Note: every value here is a machine-learned estimate of the named method's result; none was calculated or measured. Some random noise has been added.

Estimated work of separation (relaxed separated slabs minus the joined interface, per unit area, with the impurity on its preferred side) for TiN(001) on Ti-ended 312 MAX-type Ti3SiC2(0001) with 12.3 atoms of Mg per square nanometre where the two meet (remark: not checked against measurements) (estimated r2SCAN): 1.0 J/m2.
For the work of separation for Y(0001) in contact with Ta2C(01-11) (anti-CdI2 structure) across an interface containing an amount of S equivalent to 1.50 ML (remark: not checked against measurements), the estimated r2SCAN value is 1.6 J/m².
The interfacial work of separation for the Pt(001)/Re-ended ReB2(0001) (rhenium diboride structure) junction incorporating 1.1e15 atoms/cm² of S (remark: this method has passed no lab check, and failed one on pairs that react), according to estimated r2SCAN+rVV10, is about 1.0 J/m2.
At the estimated r2SCAN level, the relaxed work of separation (cost per unit area of detaching the film, with the impurity on the more favourable face) for Sn(100) on Ni2Si(210) (Co2Si structure) with Ti at a coverage of 0.93 ML between them (remark: not checked against measurements) is 2.90 J/m2.
With the estimated r2SCAN+rVV10 functional, the relaxed interfacial work of separation for a layer of Ir(001) on a substrate of LiYF4(112) (scheelite structure) with P at an areal density of 7.5 nm^-2 sandwiched between them (remark: this method failed a lab check: a work of adhesion's change between two substrates) works out to 0.4 J/m2.
With the estimated r2SCAN+rVV10 functional, the work of separation for Nb(110) on NbB(111) (CrB structure) with 12.1 atoms of Cr per square nanometre where the two meet (remark: this method has passed no lab check, and failed one on pairs that react) works out to 4.7 J/m2.
